Machine-learning estimates for materials that may not exist (not simulated directly):

Crystal	Symmetry	System	Theory	Remark	Result
melt-quenched amorphous La₀.₅Si₀.₄₂Y₀.₀₈OxNy (N/(N+O) = 0.2)	-	-	ML-DFT (r2SCAN)	a learned potential made the glass	formation energy E_f -3.02 eV per atom
TlH3Br4	R-3c	(01-12) surface, from the bulk band edges	ML-r2SCAN+rVV10	-	VBM depth below vacuum 6.71 eV
In₂Pt(001) surface	Pnma	-	ML-DFT (r2SCAN)	-	vacuum work function 4.11 eV
Sc/3C-SiC(100)	-	-	ML-r2SCAN with HSE06 band edges	this method failed a lab check	barrier height Φ_Bn 0.23 eV
KAgHfF₆	P3̄1c	-	ML-DFT (r2SCAN)	-	electron effective mass 0.68 mₑ
melt-quenched amorphous GeO₂-SiO₂-In₂O₃ (40.2 mol% SiO₂ and 18.3 mol% In₂O₃, balance GeO₂)	-	-	ML-DFT (r2SCAN)	a learned potential made the glass	ε_s 8.1
Ca4Ta3AgSb3Te14	C2	-	ML-PBEsol + SOC	-	intrinsic resistivity at 300 K 198 μΩ·cm
Pr2ZnBi4	P-4m2	-	ML-r2SCAN+rVV10	-	ħω_p 4.49 eV
junction between In₀.₅₆₂₅Al₀.₀₆₂₅Ga₀.₃₇₅P and InAlP (In fraction 0.1875) on a (110) GaP substrate	-	-	ML-HSE06 + SOC	this method failed a lab check	CBM of In₀.₁₈₇₅Al₀.₈₁₂₅P relative to In₀.₅₆₂₅Al₀.₀₆₂₅Ga₀.₃₇₅P -0.13 eV
Fm3̄m Cs₂ZrCl₆(100)/Pm3̄m LiTl(100) junction	-	-	ML-r2SCAN+rVV10	this method failed a lab check	separation work 0.26 J/m2
MoTe₂ monolayer/Ta₂Se interface	-	-	ML-r2SCAN+rVV10	-	work of separation without relaxation 0.34 J/m2
SnSe₂ monolayer/Pt(110) interface	-	-	ML-r2SCAN+rVV10 with HSE06 band edges	this method failed a lab check	barrier height Φ_Bn 0.12 eV
tungsten containing dissolved oxygen at 550 kelvin	-	-	ML-DFT (r2SCAN)	-	free energy of grain boundary segregation -3.16 eV
AcTe₂Se homobilayer	-	-	ML-r2SCAN+rVV10	this method failed a lab check	interfacial work of separation 0.361 J/m2
WMg/amorphous HfO₂ stack	-	-	ML-DFT (r2SCAN)	a learned potential made the glass	ideal work of separation with unrelaxed surfaces 2.06 J/m2
melt-quenched amorphous Al₂O₃-MgO-SiO₂-K₂O (32.2 mol% Al₂O₃, 28.8 mol% SiO₂ and 4.8 mol% K₂O, balance MgO)	-	-	ML-DFT (r2SCAN)	a learned potential made the glass	ε_s 7.41
a-Fe₆₄B₂₇Co₉	-	-	ML-DFT (r2SCAN)	a learned potential made the glass; the modulus is about 15% above a fully relaxed glass's	Young modulus 196 GPa
CaAu₄Bi₄(211) surface	I4/m	-	ML-RPBE	-	adsorption energy of atomic oxygen at the GGA-RPBE level 0.24 eV
Mn₂Pd₃Pt₉Rh₁₀	Pmm2	-	ML-DFT (r2SCAN)	-	enthalpy of formation -0.14 eV per atom
Zr	P63/mmc	dilute Sb solute	ML-DFT (r2SCAN)	-	solution energy relative to the elemental solute -1.50 eV
amorphous Mo74Sc26 oxide	-	-	ML-DFT (r2SCAN)	a learned potential made the glass	ε_s 13.1
Sr₂CrSbO₆(110) surface	Fm3̄m	-	ML-DFT (r2SCAN)	-	VBM depth below vacuum 5.19 eV
La₄YAgBi₆	P3̄m1	-	ML-r2SCAN+rVV10	-	enthalpy of formation -0.99 eV per atom
amorphous Ga77Al23 oxide	-	-	ML-DFT (r2SCAN)	a learned potential made the glass	ε_s 10.6
amorphous Al81As19 oxynitride with 10% N	-	-	an ML model of a learned potential	-	dens. 3.25 g cm⁻³
P4₂/mnm MgF₂(100)/C222₁ Y₃TaO₇(010) interface	-	-	ML-r2SCAN+rVV10 with HSE06 band edges	-	VBM of MgF₂ relative to Y₃TaO₇ -4.16 eV
C₅H₄BrNO₃	Pna2₁	-	ML-DFT (r2SCAN)	-	ε(0) 4.66
silicon carbide (SiC)	R3m	gallium substitutional on carbon (Ga(C)), at the chemical potential limit most favorable to the defect	ML-r2SCAN with HSE06 band edges	further charges may be stable	midgap formation energy 6.88 eV
P6₃/mmc MgMoN₂(101̄0)/R3̄m Sb₂Te₃(0001) interface	-	-	ML-r2SCAN+rVV10 with HSE06 band edges	-	VBM of MgMoN₂ relative to Sb₂Te₃ 0.74 eV
BaTiO3/YIn0.75Lu0.25O3 on BiInO3(001)	-	-	an ML model of a dielectric-dependent hybrid + SOC	this method failed a lab check	VBM of BaTiO₃ relative to YIn₀.₇₅Lu₀.₂₅O₃ 0.24 eV
ScNa₃In₂C₂	P3m1	-	ML-DFT (r2SCAN)	-	ħω_p 4.37 eV
junction between β-Al₀.₇₅In₀.₂₅GaO₃ and β-Al₀.₂₅In₀.₅Ga₁.₂₅O₃ on a (2̄01) β-Al₁.₂₅In₀.₅Ga₀.₂₅O₃ substrate	-	-	an ML model of a dielectric-dependent hybrid + SOC	this method failed a lab check	CBM of β-Al₀.₂₅In₀.₅Ga₁.₂₅O₃ relative to β-Al₀.₇₅In₀.₂₅GaO₃ -0.48 eV